KF in Fm-3m
functional: ML-r²SCAN
predicted least direct gap slope with log volume: -5.65 eV

aluminum vanadium oxide (Al$_{2}$VO$_{7}$) in P2, no. 3
functional: ML-r2SCAN+U
predicted least direct gap slope with log volume: 0.23 eV

Cd9Ge4Te12S3 in P3m1
functional: ML-r2SCAN+rVV10
predicted least direct gap slope with log volume: -0.12 eV

Bi2Si2O7 in P-1
functional: ML-r²SCAN
predicted least direct gap slope with log volume: -0.92 eV

bismuth oxide (Bi$_{12}$O$_{29}$) in P-1, no. 2
functional: ML-r2SCAN+U
predicted least direct gap slope with log volume: -2.99 eV

Cs$_{4}$Ni$_{2}$Te$_{5}$S in C2, no. 5
functional: ML-r2SCAN+rVV10
predicted least direct gap slope with log volume: 0.52 eV

MnYCuTeSe$_{2}$ in Cmcm, no. 63
functional: ML-r2SCAN+rVV10
predicted least direct gap slope with log volume: 0.20 eV

AcZn$_{2}$PN$_{4}$ in I-42m, no. 121
functional: ML-r²SCAN
predicted least direct gap slope with log volume: -5.06 eV

Cu$_{2}$GeTeSe$_{2}$ in Imm2, no. 44
functional: ML-r²SCAN
predicted least direct gap slope with log volume: -1.99 eV

Sr10Bi3CN7 in R3m
functional: ML-r²SCAN
predicted least direct gap slope with log volume: 0.21 eV

rhombohedral lanthanum tungsten nitride
functional: ML-r²SCAN
predicted least direct gap slope with log volume: 2.73 eV

barium ruthenium fluoride (BaRuF$_{6}$) in R-3m, no. 166
functional: ML-r²SCAN
predicted least direct gap slope with log volume: 0.17 eV

silver zinc indium telluride (AgZnInTe$_{3}$) in Cm, no. 8
functional: ML-r2SCAN+rVV10
predicted least direct gap slope with log volume: -3.08 eV

strontium calcium silicide (SrCaSi) in Pnma, no. 62
functional: ML-r²SCAN
predicted least direct gap slope with log volume: 1.52 eV

Ca$_{3}$MgNb$_{2}$Al$_{2}$O$_{12}$ in P2$_{1}$, no. 4
functional: ML-r²SCAN
predicted least direct gap slope with log volume: -1.84 eV

cobalt oxide (Co$_{5}$O$_{8}$) in C2, no. 5
functional: ML-r2SCAN+U
predicted least direct gap slope with log volume: 0.63 eV

SmScO2S in P4mm
functional: ML-r²SCAN
remark: 4f levels left out
predicted least direct gap slope with log volume: -3.29 eV

In$_{2}$Ag$_{3}$SnRuS$_{12}$ in P1, no. 1
functional: ML-r2SCAN+rVV10
predicted least direct gap slope with log volume: 0.64 eV

strontium cadmium oxide (SrCd$_{3}$O$_{4}$) in P-62c, no. 190
functional: ML-r²SCAN
predicted least direct gap slope with log volume: -1.09 eV

sodium scandium oxide (NaScO$_{2}$) in Pna2$_{1}$, no. 33
functional: ML-r²SCAN
predicted least direct gap slope with log volume: -3.88 eV

C$_{5}$H$_{6}$N$_{3}$I in P-1, no. 2
functional: ML-r2SCAN+rVV10
predicted least direct gap slope with log volume: 1.13 eV

calcium zinc zirconium selenide (Ca$_{2}$ZnZrSe$_{5}$) in Cmc2$_{1}$, no. 36
functional: ML-r²SCAN
predicted least direct gap slope with log volume: 2.56 eV

Mg2TeZrS5 in Cmc21
functional: ML-r²SCAN
predicted least direct gap slope with log volume: 1.70 eV

cesium zinc indium telluride (CsZnInTe$_{3}$) in P2$_{1}$/m, no. 11
functional: ML-r2SCAN+rVV10
predicted least direct gap slope with log volume: -0.50 eV